# Values estimated by a neural network (not first-principles results)

formula  space group  method  remark  result
Ra<sub>3</sub>GeTaBiO<sub>9</sub>  #156  ML-DFT-r2SCAN  -  predicted band gap E<sub>g</sub> 3.3 eV
LaKSe<sub>2</sub> (10-14)  #166  ML-r2SCAN+rVV10  -  ionization energy 4.9 eV
NbMnTe<sub>3</sub> homobilayer  -  ML-r2SCAN+rVV10  this method failed a lab check  separation work 0.34 J/m2
Fm-3m CaF<sub>2</sub> (110) covered by Fm-3m Au (111)  -  ML-r2SCAN+rVV10 with HSE06 band edges  this method failed a lab check  n-type barrier height 5.0 eV
WSi<sub>2</sub> (110)/ML GeS junction  -  ML-r2SCAN+rVV10  -  unrelaxed work of separation W<sub>sep</sub> 1.6 J/m2
Cu<sub>3</sub>GaCa<sub>2</sub>Sr<sub>2</sub>O<sub>9</sub>  #188  ML-DFT-r2SCAN  -  mean linear CTE at 300 K 11 ppm/K
CuPbOTe  #129  ML-DFT-r2SCAN  -  shear elastic modulus 17 GPa
AlCu<sub>3</sub>O<sub>6</sub>  #51  ML-DFT-HSE06  -  predicted band gap E<sub>g</sub> 1.5 eV
IrO<sub>2</sub> (110)/ML PtSe<sub>2</sub> junction  -  ML-r2SCAN+rVV10  -  unrelaxed work of separation W<sub>sep</sub> 0.8 J/m2
CrCaO<sub>4</sub> (112)  #63  an ML model of the study of adsorption in HSE06+D4 (starting from r2SCAN's structures)  -  energy of adsorption of NH<sub>3</sub> from the D4-corrected HSE06 hybrid functional -1.2 eV
ordered Sr<sub>0.5</sub>Ca<sub>0.5</sub>H<sub>2</sub>  #10  ML-r2SCAN+rVV10  -  effective mass of electrons 0.6 mₑ
Mo<sub>5</sub>MnTbS<sub>8</sub>  #1  ML-DFT-r2SCAN  -  E<sub>f</sub> -1.1 eV/atom